Values estimated by a neural network for materials that may not exist.

ML-r2SCAN on a learned potential's paths run on Ba2TiO4 in P4122, No. 91, vacancy-mediated Ba self-diffusion, ion charge: 2, path: the easiest finished: migration energy ΔE_m = 1.32 eV
ML-r2SCAN+rVV10 run on C26H32B2N2P2 in P-1, (001) surface, from the bulk band edges finished: E_vac − E_VBM = 5.04 eV
ML-DFT-r2SCAN run on B7AsO12 in P31m, No. 157 finished: hole effective mass = 4.9 m0
ML-r2SCAN with HSE06's shift run on melt-quenched amorphous silicon niobium titanium oxide (Si0.77Nb0.13Ti0.1O2.065) (remark: a learned potential made the glass; this method failed a lab check) finished: predicted Tauc optical gap = 4.94 eV
ML-HSE06 with spin–orbit coupling run on In0.875Ga0.125As/In0.6875Al0.3125As0.625P0.375 on InAs(001) (remark: this method failed a lab check) finished: valence band offset (In0.875Ga0.125As relative to In0.6875Al0.3125As0.625P0.375) = 0.15 eV
ML-r2SCAN+U+rVV10 run on K14Na7Ti7FeCl44 in P-1 finished: predicted band gap E_g = 1.25 eV
ML-r2SCAN+U run on GeW2O7 in P2/c, No. 13, (1 0 -1)-oriented surface, from the bulk band edges finished: E_vac − E_VBM = 6.85 eV
ML-r2SCAN+rVV10 run on melt-quenched amorphous Co-N (41 at.% N, balance Co, density 2.539 g/cm³) (remark: a learned potential made the glass) finished: formation energy E_f = 0.23 eV atom⁻¹
ML-DFT-r2SCAN run on U3Ti3Cr3Ir7Rh6 in C2/m, No. 12 finished: predicted band gap E_g = 0.00 eV
ML-r2SCAN+rVV10 with HSE06 band edges run on interface between Ir(001) and rock salt-type NaF(110) finished: n-type barrier height = 3.98 eV
ML-DFT-HSE06 run on YSc3Se6 in P21/m, No. 11, point defect N_Se (remark: further charges may be stable) finished: ε(-/0) − E_v = 0.02 eV
ML-r2SCAN+U and HSE06 run on K10ScCo15TeO29 in Pm finished: electronic part of the relative permittivity (ε_el) = 3.92
ML-r2SCAN+rVV10 with HSE06 band edges run on BaWO4(001) [I41/a] covered by CuGaS2(110) [I-42d] finished: valence band offset (CuGaS2 relative to BaWO4) = 3.31 eV
ML-r2SCAN+rVV10 run on CaBi2O4 in C2/c, No. 15, (0 0 1)-oriented surface finished: surface formation energy = 0.41 J/m^2
ML-DFT-r2SCAN run on Sc5B4Pd6Al4Pt in I-4, No. 82, (1 0 1)-oriented surface finished: surface formation energy = 1.73 J/m^2
ML-DFT-r2SCAN run on Zn8In3Fe5O20 in R3m, No. 160 finished: elastic shear modulus = 58 GPa
ML-r2SCAN+rVV10 run on amorphous Ge63S37 oxide (remark: a learned potential made the glass) finished: E = 47.6 GPa
ML-HSE06 with spin–orbit coupling run on junction between In0.4375Al0.375Ga0.1875As and InAsP (P content 62.5%), pseudomorphic on InP(001) (remark: this method failed a lab check) finished: conduction band offset (InAs0.375P0.625 relative to In0.4375Al0.375Ga0.1875As) = -0.26 eV
ML-DFT-r2SCAN run on amorphous Al2O3 with a crystalline Nb3Hf overlayer, with 2 interfacial O atoms per nm² (remark: a learned potential made the glass; this method failed a lab check) finished: metal gate effective work function = 3.83 eV
ML-DFT-r2SCAN run on Ca2LaNbO6 in C2/m, No. 12 finished: electronic part of the relative permittivity (ε_el) = 4.28
an ML model of a dielectric-dependent hybrid with spin–orbit coupling run on junction between β-AlGaO3 and β-Ga2O3, pseudomorphic on β-In0.5Ga1.5O3(001) (remark: this method failed a lab check) finished: conduction band offset (β-Ga2O3 relative to β-AlGaO3) = -0.85 eV
ML-DFT-PBEsol run on V2Mn4Al3C3 in C2/c, No. 15 finished: predicted band gap E_g = 0.00 eV
ML-r2SCAN on a learned potential's paths run on GdCu3O3 in Im-3, No. 204, vacancy-mediated Cu self-diffusion, ion charge: 2, path: the easiest finished: migration energy ΔE_m = 0.65 eV
ML-DFT-r2SCAN run on LiCa3Zr3TaO12 in P21, No. 4 finished: bulk modulus B_0 = 145 GPa